Predictions of a model fitted to DFT for real and hypothetical materials (not calculations)

tetragonal Dy2WO6 (space group P42/mnm, tetragonal) / ML-r²SCAN shifted to the HSE06 gap (remark: 4f levels left out) / predicted onset energy in excess of the band gap E_g: 0.40 eV
monoclinic CsMnIrO6 (space group C2/c, monoclinic) / ML-r²SCAN+U shifted to the HSE06 gap / predicted onset energy in excess of the band gap E_g: 0.06 eV